Rough figures, taken from calculations and perturbed at random

Compound	Symmetry	Case	Theory	Remark	Result
monoclinic HfZrO4	Pc, #7	La_Hf-Sc_Hf pair, an ordered alloy	approximate hybrid DFT (HSE06)	the host may rearrange around La_Hf–Sc_Hf(0)	transition level ε(0/2-) measured from the VBM 1.6 eV
monoclinic ZrO2	P2_1/c, #14	N_O-Ta_Zr pair	approximate hybrid DFT (HSE06)	-	transition level ε(3+/0) measured from the VBM 1.71 eV
alpha-quartz SiO2	P3221	C on O's site next to Ga on Si's site	approximate hybrid DFT (HSE06)	C_O–Ga_Si(+1) has rearranged away from the named sites; C_O–Ga_Si can rearrange into a lower defect	transition level ε(1+/0) measured from the VBM 4.15 eV
monoclinic HfO2	P21/c	N on O's site next to Ti on Hf's site	approximate hybrid DFT (HSE06)	the host may rearrange around N_O–Ti_Hf(+5)	transition level ε(5+/3+) measured from the VBM 0.69 eV